Surrogate-model predictions

ML-estimated r²SCAN+rVV10 run on zinc gallium selenide (001)/lithium fluoride (100) interface finished: W_sep = 0.4 J m⁻²